# Predictions of a model fitted to DFT for possibly hypothetical materials (not simulated directly)

[ML-HSE06] Li2UTe2O10 (C2/m), (100) surface, from the bulk band edges: VBM depth below vacuum = 8.28 eV
[ML-r2SCAN] LiSrAlO3 (lithium strontium aluminum oxide) (P2_1/c), (100) facet, from the bulk band edges: VBM depth below vacuum = 5.89 eV